Estimates, from a fitted model

# ML-estimated elastic constant C44 [GPa]; ML-estimated highest optical phonon frequency [cm-1]; ML-estimated volume per atom [Å³]; ML-estimated elastic modulus [GPa]; ML-estimated characteristic Debye temperature [kelvin]
Mo$_{3}$N$_{4}$ is 170 763 10.25 390 630
K$_{5}$NO$_{11}$Zn$_{6}$ is 20.5 988 15.51 54 310
Zn2H2O3 is 22.0 2787 10.62 60 360
Ti$_{0.63}$Mo$_{0.37}$ is 39.8 285 16.41 120 330
LiBr$_{0.82}$I$_{0.18}$ is 17.0 197 22.5 35 240
Cl$_{2}$CsK is 5.3 144 34.9 22 180
CdCs$_{3}$I$_{5}$ is 4.22 130 48.3 13 94
Cd$_{8}$DyMn$_{4}$ is 40.2 218 19.74 90 240